| formula | symmetry | theory | vibrational free energy (50 K) [meV/atom] |
|---|---|---|---|
| orthorhombic Mo₅O₂S₈ | Cmcm | ML-DFT (r2SCAN) | 55.5 |
| triclinic NiNb₂Te₂O₁₀ | P1̄ | ML-r2SCAN+U | 67.4 |